Estimated by a model fitted to DFT

## wurtzite gallium nitride (#186), Sb–Sr defect pair (Sb_Ga–Sr_Ga)
ML-estimated HSE06 hybrid DFT results
binding energy (positive if they attract) (Fermi level at mid-gap): 0.87 eV